Surrogate-model predictions

surrogate r2SCAN predicts that W(i) carrying total charge +3 in 4H-SiC has an activation energy for migration of 2.35 eV.